Machine-learning estimates, not calculations

Compound; Space group; Case; Theory; Result
wurtzite aluminum nitride; P63mc, no. 186; Cd replacing Al paired with Ge replacing Al (CdAl–GeAl); ML-hybrid DFT (HSE06); complex binding energy (EF = Ev + Eg/2, positive means attraction) 0.59 eV
B3 aluminum arsenide; -; Mn replacing Al paired with an interstitial Na atom (Mn_Al–Na_i); ML-hybrid DFT (HSE06); complex binding energy (Mn_Al^{-1} + Na_i^{+1} -> (Mn_Al-Na_i)^{0}, positive means attraction) 0.58 eV
beta-silicon nitride; -; Ca replacing Si paired with Y replacing Si (CaSi–YSi); ML-predicted hybrid DFT (HSE06); complex binding energy (Ca_Si^{-2} + Y_Si^{-1} -> (Ca_Si-Y_Si)^{-3}, positive means attraction) -0.98 eV
θ-Al2O3; C2/m; W on Al's site next to interstitial Ni; ML-estimated hybrid DFT (HSE06); complex binding energy (W_Al^{+1} + Ni_i^{+1} -> (W_Al-Ni_i)^{+2}, positive means attraction) -0.18 eV
zincblende Si0.5Ge0.5; -; F replacing Ge paired with Sb replacing Si (FGe–SbSi), an ordered alloy; ML-estimated hybrid DFT (HSE06); complex binding energy (F_Ge^{+1} + Sb_Si^{+1} -> (F_Ge-Sb_Si)^{+2}, positive means attraction) 0.92 eV
diamond cubic Si; Fd-3m; P on Si's site next to interstitial Cr; ML-estimated hybrid DFT (HSE06); complex binding energy (P_Si^{+1} + Cr_i^{+1} -> (P_Si-Cr_i)^{+2}, positive means attraction) -0.44 eV
cubic gallium arsenide; -; F replacing As paired with an interstitial F atom (F_As–F_i); ML-predicted hybrid DFT (HSE06); complex binding energy (neutral defects, positive means attraction) 2.15 eV
monoclinic IGZO; P2/m, no. 10; Al replacing In paired with a Zn vacancy (AlIn–VZn), an ordered alloy; estimated hybrid DFT (HSE06); complex binding energy (n-type limit, EF = Ec, positive means attraction) 0.09 eV
zincblende gallium phosphide; F-43m, no. 216; C replacing Ga paired with an interstitial O atom (C_Ga–O_i); ML-hybrid DFT (HSE06); complex binding energy (C_Ga^{-1} + O_i^{0} -> (C_Ga-O_i)^{-1}, positive means attraction) 0.87 eV
monoclinic hafnia; -; O vacancy paired with an interstitial N atom (V_O–N_i); ML-predicted hybrid DFT (HSE06); complex binding energy (neutral defects, positive means attraction) 3.41 eV
zincblende indium phosphide; -; Si replacing In paired with W replacing In (SiIn–WIn); ML-predicted hybrid DFT (HSE06); complex binding energy (Si_In^{+1} + W_In^{+2} -> (Si_In-W_In)^{+3}, positive means attraction) -0.45 eV
monoclinic zirconium dioxide; -; Ba replacing Zr paired with Ti replacing Zr (BaZr–TiZr); ML-estimated hybrid DFT (HSE06); complex binding energy (neutral defects, positive means attraction) 1.01 eV